Estimated by a model fitted to DFT

With ML-r2SCAN+rVV10, we obtain for TiAl₃ (112) [I4/mmm] covered by Ta₃AlC₂ (0001) [P6₃/mmc] a W_sep of 4.25 J m⁻².